Calculated results with some random noise added

1. bixbyite Y2O3, F_O substitution paired with Si substituting for Y: approximate HSE06 binding energy (positive if they attract) (F_O(+1) + Si_Y(+2) → F_O–Si_Y(+3)) 0.35 eV